These calculated values have been blurred a little, so none is exact.

The approximate HSE value of the barrier to long-range migration in three dimensions for Ni migration by the vacancy mechanism in MgO (Fm-3m, rock-salt, on Mg's site, paired with a vacancy of Mg, charge -2, unpaired electrons: 2) is about 2.63 eV.
Based on approximate r2SCAN+rVV10 with HSE06 band edges, the band offset CBM(WTeSe) − CBM(HfS<sub>2</sub>) for a bilayer with WTeSe on top of HfS<sub>2</sub> is estimated at 0.68 eV.
In this work, the association energy for neutral defects (isolated defects minus complex) for the Lu<sub>Hf</sub>-Ti<sub>Hf</sub> complex in monoclinic HfO<sub>2</sub> at the approximate HSE level is about 0.2 eV.
With approximate r²SCAN, the association energy for La<sub>Al</sub><sup>0</sup> + Ti<sub>Al</sub><sup>0</sup> ⇌ (La<sub>Al</sub>–Ti<sub>Al</sub>)<sup>0</sup> (isolated defects minus complex) for the La<sub>Al</sub>-Ti<sub>Al</sub> complex in corundum (Al<sub>2</sub>O<sub>3</sub>) is 0.03 eV.
For the lowest calculated energy vs. the NN pair (charge -1, separation 4.94 Å) for C on O's site next to Ta on Zr's site in monoclinic ZrO2 (P21/c), the approximate r²SCAN value is about 0.7 eV.
At the approximate r²SCAN level, the (0 0 1) in-plane migration barrier for interstitial Sn (Sn<sub>i</sub>) diffusion in YOF (R-3m, #166, rhombohedral, net charge 0) (remark: The r2SCAN search in the smaller supercell gave a path whose top lies 0.5 eV above this path's highest saddle in that same cell; In r2SCAN another form that isn't compact lies up to 0.6 eV below the one that the barrier counts from; In r2SCAN the search met a form with two or more host atoms on other elements' sites, 2.4 eV under the path's top; The lowest form's or the saddle's largest moves, in the smaller cell and then in HSE06, add up to over 0.8 Å, so HSE06's value is less sure) is 1.2 eV.
The approximate HSE06 + spin-orbit coupling data give the band offset VBM(ZnSe<sub>0.625</sub>Te<sub>0.375</sub>) − VBM(InP) for ZnSe<sub>1−x</sub>Te<sub>x</sub> (x = 0.375)/InP, pseudomorphic on InP(110) as 0.1 eV.
When a bilayer with MoSTe on top of WS<sub>2</sub> is treated with approximate r2SCAN+rVV10 with HSE06 band edges, the band offset CBM(MoSTe) − CBM(WS<sub>2</sub>) is 0.7 eV.
